HfRhPt (space group P63/mmc) by ML-r2SCAN → plasma frequency 4.2 eV